Ba2Pd3Ga5 (Ibam) was studied in ML-DFT (r2SCAN), where its plasma frequency equals 2.97 eV.
Within ML-r²SCAN+rVV10, the BaBiBS4(100) surface (P-1) is found to have an IP of 5.60 eV.
Within ML-DFT (r2SCAN), a-ZrO2 covered by Pt3Ni (remark: a learned potential made the glass) is found to have an unrelaxed work of adhesion of 1.71 J/m2.
Within ML-r²SCAN+rVV10, amorphous In52Ga28Ge20 oxide (remark: a learned potential made the glass) is found to have a ΔEf of -1.84 eV atom⁻¹.
Ti2GaGe3 (C2) was studied in ML-DFT (PBEsol), where its bulk modulus B0 equals 129 GPa.
The (001) surface of GaBiTe3 (P2/m) was studied in ML-r²SCAN+rVV10, where its surface energy equals 0.14 J/m2.
Within ML-r²SCAN+rVV10, amorphous Si88Al12 oxide (remark: a learned potential made the glass) is found to have a density of 2.26 g cm⁻³.
Within ML-r²SCAN+rVV10 with HSE06 band edges, ScAuSn(110) [F-43m]/InGaAs2(100) [P-4m2] [zincblende (110)] is found to have a valence band step from the substrate to the film of 0.89 eV.
Li4CrTaO6 (C2) (at 300 kelvin) was studied in ML-r²SCAN+U, where its κ_lat without phonon-isotope scattering equals 4.0 W m-1 K-1.
Within ML-r²SCAN+rVV10 with HSE06 band edges, a Mo3Si(100) [Pm-3n]/WO3(001) [P4/nmm] Schottky contact (remark: this method failed a lab check) is found to have an n-type SBH of -0.82 eV.
Within ML-r²SCAN+D3, a-Ga–Te (38 at.% Ga and 62 at.% Te) (remark: a learned potential made the glass) is found to have a formation energy E_f of -0.26 eV atom⁻¹.
ErRhSb (F-43m) was studied in ML-DFT (r2SCAN), where its bulk modulus B0 equals 113 GPa.